Learned estimates of DFT results for materials that may not exist:

We ran ML-DFT (r2SCAN) on cubic HfMn$_{4}$Sn in F$\bar{4}$3m, no. 216 and found that its elastic constant (C12) is 33 GPa.
We ran ML-DFT (r2SCAN) on orthorhombic La$_{3}$RhO in Pnma, no. 62 and found that its elastic constant (C12) is 51 GPa.